compound, symmetry, case, functional, remark, result
a-Si22.7Sr7.3Ti6.6O58.3N5.1, -, -, ML-r²SCAN, a learned potential made the glass, estimated gap with tail states 2.8 eV
Li4Re2O9, P-3c1, at 300 K, ML-r²SCAN, -, isotopically pure lattice thermal conductivity 2.1 W/(m K)
ordered AlAs0.875P0.125, "Pca2_1, No. 29", -, ML-r²SCAN+rVV10, -, mean linear thermal expansion at 300 K 4 ppm/K
intermetallic Nb2PdZn3Mo2(010), "Fmmm, No. 69", -, ML-r²SCAN, -, surface energy 2.1 J/m²